Output of a DFT surrogate for known or invented materials (not simulated directly).

Calculations on a single Mn ↔ P site swap in orthorhombic Ti$_3$Mn$_4$P$_4$ in Immm, no. 71 (charge: 0) with ML-r2SCAN meta-GGA yield a defect formation energy E$_{form}$ of a closely spaced antisite pair of 2.63 eV.
With ML-HSE06 hybrid DFT, we obtain for the (001) surface of Mg2Nb6ZnN12 in P-1 (from the bulk band edges) an ionization energy of 5.90 eV.
Calculations on amorphous In47Zn34Sn19 oxide with ML-r²SCAN+rVV10 (remark: a learned potential made the glass) yield a Young's modulus of 108 GPa.
With ML-r²SCAN with HSE06 band edges, we obtain for PdSi on an AlN(0001) substrate (remark: this method failed a lab check) an n-SBH of 2.72 eV.